# Machine-learning estimates for possibly hypothetical materials (not calculations)

| compound | symmetry | case | functional | result |
|---|---|---|---|---|
| La2Sc3Ga4Fe5Si6 | P4/mmm | (104) surface | ML-RPBE | DFT-RPBE adsorption energy E_ads of H -0.60 eV |
| (111) BCNbPt surface | P4/nmm | - | an ML model of the study of adsorption in HSE06 (starting from r2SCAN's structures) | adsorption energy E_ads of CO calculated with the HSE06 hybrid functional -1.42 eV |
| Mn-Ni-Al compound Mn2NiAl | F-43m | (111) slab | ML-r²SCAN | r²SCAN ΔE_ads(O) -1.49 eV |
| ScTiNbB6 | P6mm | (0001) surface | an ML model of the study of adsorption in HSE06 (starting from r2SCAN's structures) | E_ads(O) from HSE06 -2.62 eV |
| Hf-Pd-Cu-Al compound Hf2PdCu3Al2 | P3m1 | (11-20) slab | an ML model of the study of adsorption in HSE06+D4 (starting from r2SCAN's structures) | ΔE_ads of H (HSE06-D4) -1.04 eV |
| Ir3Mg | P4/mbm | (101) surface | ML-RPBE | DFT-RPBE adsorption energy E_ads of O -0.07 eV |
| Ti4ZnN2 | Cmcm | (130) surface | an ML model of the study of adsorption in HSE06 (starting from r2SCAN's structures) | E_ads(H) from HSE06 -1.30 eV |
| TiNiZn3 | Pm-3m | (111) surface | ML-RPBE | DFT-RPBE adsorption energy E_ads of H -0.50 eV |
| magnesium chromium tin nitride (MgCr2SnN4) | Pmn21 | (010) slab | ML-r²SCAN | r²SCAN ΔE_ads(F) -1.28 eV |
| TlAg4S3 | P4/mmm | (101) surface | ML-r²SCAN | r²SCAN ΔE_ads(H) -0.18 eV |
| Pt-Ru-Au compound Pt4Ru3Au5 | P-3m1 | (0001) slab | ML-BEEF-vdW, on RPBE's structures | BEEF-vdW adsorption energy of OH 1.32 eV |
| thallium tantalum sulfide (Tl3TaS4) | I-43m | (411) slab | an ML model of the study of adsorption in HSE06 (starting from r2SCAN's structures) | adsorption energy E_ads of CO calculated with the HSE06 hybrid functional -0.13 eV |
| Fe9Mg | R-3m | (20-25) surface | ML-RPBE | DFT-RPBE adsorption energy E_ads of N -1.08 eV |
| (10-13) Ca3GaGe3Ir6Sb2 surface | P3m1 | - | ML-r²SCAN | r2SCAN E_ad(OH) -1.19 eV |
| zinc molybdenum oxide (ZnMo8O10) | I41md | (100) slab | ML-RPBE | RPBE E_ad(OOH) 2.74 eV |
| Y-Mg-Ru compound YMgRu | P21/c | (011) slab | an ML model of the study of adsorption in HSE06+D4 (starting from r2SCAN's structures) | HSE06-D4 adsorption energy of OH -2.20 eV |
| keithconnite (Pd20Te7) | - | (10-14) slab | ML-RPBE | DFT-RPBE adsorption energy E_ads of H -0.20 eV |
| Ga7Ge3TePSe3 | P42/m | (210) surface | ML-RPBE | DFT-RPBE adsorption energy E_ads of H 0.05 eV |
| (42-1) BaO13S4 surface | C2/c | - | an ML model of the study of adsorption in HSE06 (starting from r2SCAN's structures) | E_ads(H) from HSE06 0.94 eV |
| Ti3CuGa2 | Cmmm | (010) surface | ML-r²SCAN | r2SCAN E_ad(NH3) -0.96 eV |
| titanium palladium oxide (TiPd3O8) | Immm | (001) slab | ML-RPBE | DFT-RPBE adsorption energy E_ads of H -1.90 eV |
| BeHf5Sb6 | C2/m | (021) surface | an ML model of the study of adsorption in HSE06 (starting from r2SCAN's structures) | adsorption energy E_ads of CO calculated with the HSE06 hybrid functional -1.54 eV |
| (100) Ca3Cr2La2Ni6Ru surface | P4/mmm | - | an ML model of the study of adsorption in HSE06 (starting from r2SCAN's structures) | E_ads(H) from HSE06 -0.89 eV |
| titanium tantalum oxide (Ti7TaO8) | Fm-3m | (110) slab | an ML model of the study of adsorption in HSE06 (starting from r2SCAN's structures) | E_ads(Cl) from HSE06 -2.62 eV |